Estimates for ideal, clean interfaces

formula & method & separation work [J m⁻²] \\
\hline
TaN(10-10) (P-6m2)/NiAs-type RhTe(10-11) stack & surrogate r2SCAN+rVV10 & 1.38 \\